# Surrogate-model predictions for real and hypothetical materials (not simulated directly)

According to ML-HSE06, Sc$_{12}$SrSe$_{19}$ (P6$_{3}$/mmc, hexagonal) has a predicted band gap of 1.7 eV. At the ML-HSE06 level, VNi3Ti4O12 (Im-3) shows a predicted band gap of 1.3 eV. According to ML-HSE06, Tl2Pd3ScF12 (C2/m) has a predicted band gap of 0.2 eV. According to ML-HSE06, ScCa$_{2}$SO$_{6}$ (P1, triclinic) has a predicted band gap of 3.2 eV. According to ML-HSE06, K$_{3}$BrCl$_{2}$ (Immm, orthorhombic) has a predicted band gap of 6.0 eV. According to ML-HSE06, Ir$_{3}$Ni$_{2}$Al$_{12}$Mn$_{8}$Ra$_{5}$ (Fmm2, orthorhombic) has a predicted band gap of 0.0 eV. At the ML-evGW0 level, InGaNd$_{2}$O$_{6}$ (R$\bar{3}$, rhombohedral) (remark: 4f levels left out) shows a predicted band gap of 5.8 eV. According to ML-HSE06, Al$_{2}$CaH$_{8}$ (P$\bar{3}$m1, trigonal) has a predicted band gap of 5.1 eV. According to ML-HSE06, AlCu$_{2}$Mg$_{5}$SbTe$_{7}$ (Pmm2, orthorhombic) has a predicted band gap of 1.9 eV. According to ML-HSE06, Re4FeO8 (P1) has a predicted band gap of 1.1 eV. According to ML-HSE06, Cu$_{3}$Sc$_{2}$RbTe$_{6}$S$_{2}$ (Cmmm, orthorhombic) has a predicted band gap of 0.0 eV. According to ML-DD-r2SCANH with spin-orbit coupling, Al$_{2}$Mg$_{5}$GeSe$_{10}$ (I$\bar{4}$, tetragonal) has a predicted band gap of 2.8 eV. According to an ML model of an optimally tuned hybrid with spin-orbit coupling, ZnMgGe2P4 (I-4) has a predicted band gap of 2.1 eV. According to ML-HSE06, Ta$_{2}$Te$_{2}$O$_{11}$ (Pnma, orthorhombic) has a predicted band gap of 3.7 eV. According to ML-HSE06, Sr$_{4}$RaBaAs$_{4}$ (P$\bar{3}$m1, trigonal) has a predicted band gap of 1.6 eV. According to ML-HSE06, PbLi$_{4}$Ge$_{2}$Si$_{10}$B$_{2}$O$_{30}$ (P$\bar{1}$, triclinic) has a predicted band gap of 6.0 eV.